Estimated by a model fitted to DFT

* Pm-3m YAg(100) grown on Fm-3m Pd(111): estimated r2SCAN+rVV10 ideal work of separation 4.7 J m-2
* Pnma ZrPtGe(100) on Fd-3m C(110): estimated r2SCAN+rVV10 (remark: this method failed a lab check: work of separation) ideal work of separation 4.67 J m-2
* Fe(110) on B-ended ZrB2(0001) (aluminium diboride structure): estimated r2SCAN+rVV10 (remark: this method has passed no lab check, and failed one on pairs that react) ideal work of separation 5.28 J m-2
* F-43m BAs(110) grown on P-3m1 MgBr$_{2}$(0001): estimated r2SCAN+rVV10 ideal work of separation 0.23 J m-2
* P6/mmm SrPd$_{5}$(10-10) grown on P-6m2 WN(0001): estimated r2SCAN+rVV10 ideal work of separation 4.41 J m-2
* P-6m2 TaN(10-11) grown on R-3m NiCl$_{2}$(0001): estimated r2SCAN+rVV10 (remark: this method failed a lab check: work of separation) ideal work of separation 0.61 J m-2
* Pm-3m LaMg(110) grown on P4$_{2}$/mnm TaO$_{2}$(110): estimated r2SCAN+rVV10 ideal work of separation 2.13 J m-2
* I-42m V$_{3}$S(101) grown on Pnma Ni$_{2}$Ge(001): estimated r2SCAN+rVV10 ideal work of separation 3.65 J m-2
* Fm-3m Au(110) on Pm-3m Ti3AlC(100): estimated r2SCAN+rVV10 ideal work of separation 3.25 J m-2
* Pm-3m FeRh(111) on P42/nmc ZrO2(101): estimated r2SCAN+rVV10 (remark: this method failed a lab check: work of separation) ideal work of separation 1.78 J m-2
* film of Ti(0001) on Y$_{2}$Si$_{2}$O$_{7}$(110) (thortveitite structure): estimated r2SCAN+rVV10 (remark: this method failed a lab check: a work of adhesion's change between two substrates) ideal work of separation 1.86 J m-2
* Fm-3m Co$_{2}$FeSi(111) grown on R-3c TeO$_{3}$(10-11): estimated r2SCAN+rVV10 (remark: this method failed a lab check: work of separation) ideal work of separation 4.82 J m-2